Within ML-DFT-r2SCAN, Ni3Cu (Pmmm) is found to have a reflectance (450 nm) of 63.3 %.
Within ML-DFT-r2SCAN, TaNb2Sb (P4_2/mmc) is found to have a reflectance (450 nm) of 56.0 %.
YIn3 (I4/mmm) was studied in ML-DFT-r2SCAN, where its reflectance (450 nm) equals 69.1 %.
Within ML-DFT-r2SCAN, ordered Hf2Ga2.5Al0.5 (P4/m) is found to have a reflectance (450 nm) of 51.2 %.
NbCuGePPt12 (P4/mmm) was studied in ML-DFT-r2SCAN, where its reflectance (450 nm) equals 62.8 %.
ScZnAu2Rh2 (P-3m1) was studied in ML-DFT-r2SCAN, where its reflectance (450 nm) equals 51.7 %.
SrRh2AgSi (P4/nmm) was studied in ML-DFT-r2SCAN, where its reflectance (450 nm) equals 50.6 %.
Within ML-DFT-r2SCAN, Ca5RhGa4 (P4/mmm) is found to have a reflectance (450 nm) of 50.0 %.
Within ML-DFT-r2SCAN, Ir12Cu3Zn (P4/mmm) is found to have a reflectance (450 nm) of 70.4 %.
ScGa2Mg4 (I4/mmm) was studied in ML-DFT-r2SCAN, where its reflectance (450 nm) equals 60.6 %.
Ca2Zn3GaAl4 (P-4m2) was studied in ML-DFT-r2SCAN, where its reflectance (450 nm) equals 60.8 %.
Within ML-DFT-r2SCAN, Mn4Rh3Pt (C2/m) is found to have a reflectance (450 nm) of 59.6 %.
Hf2FeCu3 (P4mm) was studied in ML-DFT-r2SCAN, where its reflectance (450 nm) equals 50.5 %.
MgFe8Al7 (Pm-3m) was studied in ML-DFT-r2SCAN, where its reflectance (450 nm) equals 46.3 %.
Within ML-DFT-r2SCAN, La2PtAg (P4/mmm) is found to have a reflectance (450 nm) of 45.4 %.
Within ML-DFT-r2SCAN, Ti3NbC2N2 (P4/mmm) is found to have a reflectance (450 nm) of 31.0 %.
Within ML-DFT-r2SCAN, NiIr4ZnGa2 (P4/mmm) is found to have a reflectance (450 nm) of 52.9 %.
Ba4Al (I4/mmm) was studied in ML-r²SCAN+rVV10, where its reflectance (450 nm) equals 43.8 %.
Within ML-DFT-r2SCAN, Ni12Ir2Si7 (P-6) is found to have a reflectance (450 nm) of 45.9 %.
Within ML-DFT-r2SCAN, Ca3Zn3In2Pt8 (C222) is found to have a reflectance (450 nm) of 53.3 %.
Ca4La6In40Sn5 (P4/mmm) was studied in ML-DFT-r2SCAN, where its reflectance (450 nm) equals 73.8 %.
Ca2AlPdP2 (R-3m) was studied in ML-DFT-r2SCAN, where its reflectance (450 nm) equals 32.5 %.
ScAlIr4 (Cmme) was studied in ML-DFT-r2SCAN, where its reflectance (450 nm) equals 58.4 %.
FeGeSi (P3_212) was studied in ML-DFT-r2SCAN, where its reflectance (450 nm) equals 51.4 %.